Estimates for ideal, clean interfaces

We ran ML-r2SCAN+rVV10 on orthorhombic GeSe(100) with a cubic ZrMo2(100) overlayer (remark: this method failed a lab check: work of separation) and found that its work of interfacial separation is 3.1 J m-2.
We ran ML-r2SCAN+rVV10 on Ba(110) on TiO2(100) (rutile structure) (remark: this method failed a lab check: a work of adhesion's change between two substrates) and found that its work of separation (WoS) is 1.7 J m-2.
When wurtzite CuI(10-10) with a cubic Ar(111) overlayer is calculated with ML-r2SCAN+rVV10, the work of interfacial separation is 0.1 J m-2.
When Fm-3m Co2MnSi(111) on Fm-3m CoSi2(110) is calculated with ML-r2SCAN+rVV10, the work of interfacial separation is 4.5 J m-2.
We ran ML-r2SCAN+rVV10 on hexagonal WSe2(0001) with a B2 TiRe(100) overlayer (remark: this method failed a lab check: work of separation) and found that its work of interfacial separation is 1.3 J m-2.
We ran ML-r2SCAN+rVV10 on C2/m TiO(001) on P63/mmc La(0001) and found that its work of interfacial separation is 2.2 J m-2.
We ran ML-r2SCAN+rVV10 on orthorhombic Sr2PdO3(001) with a rhombohedral RbTmO2(10-11) overlayer and found that its work of interfacial separation is 0.5 J m-2.
We ran ML-r2SCAN+rVV10 on cubic ThN(100) with a hexagonal Ti2AlC(0001) overlayer and found that its work of interfacial separation is 2.4 J m-2.